ML-r2SCAN with hybrid band edges predicts that a-Nb0.5Ge0.5O1.37N0.59/InGaSb2 (remark: a learned potential made the glass; this method failed a lab check) has an electron tunneling barrier of 1.42 eV.

ML-r2SCAN+rVV10 predicts that a (112)-oriented LiY3Te4 surface [I4/mmm] has a work function of 3.06 eV.

ML-r2SCAN+rVV10 gives a Ti(10-11)/SrS2(112) stack, lattice match 2 (remark: this method failed a lab check) a work of interfacial separation of 3.46 J/m².

ML-r2SCAN meta-GGA gives Zr2Rh/ZnTe(001) an interface energy E_int of 0.13 J/m².

ML-r2SCAN+rVV10 predicts that a CaO(100)/GaSe(0001) (P63/mmc) stack (remark: this method failed a lab check) has a work of interfacial separation of 0.34 J/m².

ML-r2SCAN meta-GGA gives Ca2PtAl4Ge2 [I4/mmm] a shear modulus of 51 GPa.

ML-r2SCAN with HSE06 band edges predicts that Ir2P/GaN(10-10) (remark: this method failed a lab check) has a Φ_Bn of 0.71 eV.

ML-r2SCAN+rVV10 with HSE06 band edges gives Re(0001) on a ScVO4(101) substrate (remark: this method failed a lab check) a Φ_Bn of 0.37 eV.

ML-r2SCAN meta-GGA predicts that Ni/InAs(110) has an interface energy E_int of 0.88 J/m².

ML-r2SCAN+U and HSE06 predicts that Cs3Mg2Co4H2F17 [Pmc21] has a static dielectric constant κ of 6.8.

ML-r2SCAN with hybrid band edges gives a-Ca0.6Ta0.4O1.6/monolayer MoS2 (remark: a learned potential made the glass; this method failed a lab check) an electron tunneling barrier of 3.10 eV.

ML-r2SCAN+rVV10 with HSE06 band edges predicts that F-43m ZnS(110) on R-3m RbDyO2(0001), fit 2 (remark: 4f levels left out) has an E_v(ZnS) - E_v(RbDyO2) of -2.75 eV.

ML-r2SCANh predicts that KGaPo2 [I-42d] has a static dielectric constant κ of 11.8.

ML-r2SCAN+U predicts that Ca2MnPO6 [P21/c] has a m_h of 2.28 m0.

ML-r2SCAN meta-GGA gives NbGa3Co3Rh [Pmma] an estimated E_g of 0.00 eV.

ML-r2SCAN with HSE06's shift gives amorphous hafnium boron aluminum oxide (B/(Hf+B+Al) = 0.4, Al/(Hf+B+Al) = 0.1) (remark: a learned potential made the glass; this method failed a lab check) an estimated E_Tauc of 5.88 eV.